Task: estimate the ML-r2SCAN result for Zn6Co5Pd in #65.
Answer: mean acoustic wave velocity 2.99 km s⁻¹

Q: What does ML-r2SCAN give for Y6C2O3S in C2/m?
A: The mean acoustic wave velocity is 4.47 km s⁻¹.

Task: estimate the ML-r²SCAN+rVV10 result for La4N3 in #166.
Answer: mean acoustic wave velocity 2.10 km s⁻¹

Task: estimate the ML-r²SCAN+U result for RbUF6 in #148.
Answer: mean acoustic wave velocity 1.51 km s⁻¹

Q: What does ML-r2SCAN give for Cs2KInF6 in #225?
A: The mean acoustic wave velocity is 2.21 km s⁻¹.

Task: estimate the ML-r2SCAN result for BaCuInF7 in #15.
Answer: mean acoustic wave velocity 2.45 km s⁻¹

Q: What does ML-r²SCAN+rVV10 give for LaNiBi in #194?
A: The mean acoustic wave velocity is 2.17 km s⁻¹.

Task: estimate the ML-r2SCAN result for Zr2Mn4Cu2As4O19 in #164.
Answer: mean acoustic wave velocity 3.49 km s⁻¹

Task: estimate the ML-r2SCAN result for BaAgRhF6 in #149.
Answer: mean acoustic wave velocity 1.81 km s⁻¹

Task: estimate the ML-r²SCAN+rVV10 result for TlSc5S8 in #12.
Answer: mean acoustic wave velocity 3.25 km s⁻¹

Task: estimate the ML-r²SCAN+U result for PbCoHBP2O9 in P-1.
Answer: mean acoustic wave velocity 3.11 km s⁻¹

Q: What does ML-r2SCAN give for CrAu6Zn in #123?
A: The mean acoustic wave velocity is 1.35 km s⁻¹.

Q: What does ML-r2SCAN give for Sc2IrSn6 in #65?
A: The mean acoustic wave velocity is 2.46 km s⁻¹.

Task: estimate the ML-r²SCAN+U result for Ba2LaReO6 in #14.
Answer: mean acoustic wave velocity 2.63 km s⁻¹

Q: What does ML-r2SCAN give for CuInMnS3 in #11?
A: The mean acoustic wave velocity is 2.42 km s⁻¹.

Q: What does ML-r2SCAN give for La16FeSi2AgSb10 in #65?
A: The mean acoustic wave velocity is 2.41 km s⁻¹.

Q: What does ML-r2SCAN give for Cd2BiS4 in #88?
A: The mean acoustic wave velocity is 1.80 km s⁻¹.

Q: What does ML-r2SCAN give for SrAl4Zn4Pd4 in #187?
A: The mean acoustic wave velocity is 2.61 km s⁻¹.

Q: What does ML-r2SCAN give for Sb2RuB2 in P4/mbm?
A: The mean acoustic wave velocity is 3.55 km s⁻¹.

Q: What does ML-r2SCAN give for Sr3Al11 in #71?
A: The mean acoustic wave velocity is 3.82 km s⁻¹.

Q: What does ML-r2SCAN give for LaZn2GaGe in P4/nmm?
A: The mean acoustic wave velocity is 2.93 km s⁻¹.

Q: What does ML-r2SCAN give for SrPd2Si2 in #129?
A: The mean acoustic wave velocity is 2.83 km s⁻¹.

Task: estimate the ML-r2SCAN result for Hf18Nb4TeMo4S in #147.
Answer: mean acoustic wave velocity 2.37 km s⁻¹

Task: estimate the ML-r2SCAN result for Mg2La2N3 in #12.
Answer: mean acoustic wave velocity 3.91 km s⁻¹